# Surrogate-model predictions for real and hypothetical materials

Calculations on LuB3O6 (Ia-3) with ML-HSE06 yield a predicted energy band gap of 6.84 eV.
Calculations on SiPPtS₂ (Pbcn, no. 60) with ML-HSE06 yield a predicted energy band gap of 1.74 eV.